Estimated by a model fitted to DFT

## SiC (F-43m), nitrogen–vacancy pair moving on the carbon sublattice, 3C, net charge 0
ML-predicted r2SCAN results
migration barrier: 3.85 eV

## theta-Al2O3 (C2/m), strontium-lutetium pair (Sr_Al–Lu_Al)
estimated HSE06 results
remark: shallow levels aren't counted
charge-state transition level (+2/+1) referenced to the VBM: 0.12 eV

## o-HfO2 (Pca21), cadmium-carbon pair (Cd_Hf–C_O)
surrogate HSE06 results
pair binding energy for Fermi energy at the conduction band edge (isolated defects minus complex): -0.63 eV

## monoclinic ZrO2, fluorine-arsenic pair (F_O–As_O)
estimated HSE06 results
pair binding energy for As_O••• + F_O• -> (As_O–F_O)•••• (isolated defects minus complex): -0.18 eV

## InGaZnO4 (P2/m), silicon-magnesium pair (Si_In–Mg_Ga), ordered alloy
estimated HSE06 results
remark: shallow levels aren't counted
charge-state transition level (+1/0) referenced to the VBM: 0.3 eV

## alpha-quartz SiO2, sulfur-sodium pair (S_O–Na_Si)
estimated HSE06 results
remark: shallow levels aren't counted
charge-state transition level (+2/+1) referenced to the VBM: 2.11 eV

## GaAs, tantalum-phosphorus pair (Ta_Ga–P_As)
estimated HSE06 results
pair binding energy for neutral pair from neutral constituents (isolated defects minus complex): 0.19 eV

## bixbyite In2O3, vacancy-scandium pair (V_In–Sc_In)
surrogate HSE06 results
remark: shallow levels aren't counted
charge-state transition level (0/-3) referenced to the VBM: 2.13 eV